formula; space group; functional; interband ε2 (2 eV)
Sc4TaAsN2; P-6m2, hexagonal; ML-r²SCAN; 14.4
Y5Fe6Te3S4; F-43m, cubic; ML-r²SCAN; 10.8